A fitted model's guesses for materials that may not exist (not first-principles results).

With ML-r2SCAN with HSE06 band edges, we obtain for a P-on-Ca antisite defect (P_{Ca}) in monoclinic CaP2O6 (calcium metaphosphate) (space group C2/m, No. 12) (optimal growth conditions for forming the defect) (remark: further charges may be stable) a defect formation energy at the valence band maximum (q = +2) of -3.18 eV.
With ML-r2SCAN+rVV10 with HSE06 band edges, we obtain for a vacancy on the Al sublattice (V_{Al}) in monoclinic Ba2AlGeP (space group P21/m, No. 11) (optimal growth conditions for forming the defect) (remark: further charges may be stable) a defect formation energy at the valence band maximum (q = +2) of 0.93 eV.
Calculations on Al at the Zr position (Al_{Zr}) in monoclinic Cd3ZrSi2O9 (space group P21/c, No. 14) (optimal growth conditions for forming the defect) with ML-r2SCAN with HSE06 band edges (remark: further charges may be stable) yield a defect formation energy at the valence band maximum (q = +2) of 0.85 eV.
With ML-r2SCAN with HSE06 band edges, we obtain for Pd at the As position (Pd_{As}) in orthorhombic Ag3AsS4 (silver thioarsenate) (space group Pmn21, No. 31) (optimal growth conditions for forming the defect) (remark: further charges may be stable) a defect formation energy at the valence band maximum (q = +2) of 1.57 eV.
With ML-r2SCAN with HSE06 band edges, we obtain for a Ca-on-F antisite defect (Ca_{F}) in monoclinic CaSb2F8 (space group C2/m, No. 12) (optimal growth conditions for forming the defect) (remark: further charges may be stable) a defect formation energy at the valence band maximum (q = +2) of -2.01 eV.
Calculations on a vacancy on the Bi sublattice (V_{Bi}) in orthorhombic Sr2ScBiS5 (space group Cmc21, No. 36) (optimal growth conditions for forming the defect) with ML-r2SCAN with HSE06 band edges (remark: further charges may be stable) yield a defect formation energy at the valence band maximum (q = +2) of 1.00 eV.
Calculations on Sc at the Hf position (Sc_{Hf}) in triclinic HfTiO4 (hafnium titanate) (space group P-1, No. 2) (optimal growth conditions for forming the defect) with ML-r2SCAN with HSE06 band edges (remark: further charges may be stable) yield a defect formation energy at the valence band maximum (q = +2) of 0.40 eV.
Calculations on a Mg-on-Ca antisite defect (Mg_{Ca}) in tetragonal Ca2MgMoO6 (space group I4/m, No. 87) (optimal growth conditions for forming the defect) with ML-r2SCAN with HSE06 band edges (remark: further charges may be stable) yield a defect formation energy at the valence band maximum (q = +2) of -0.39 eV.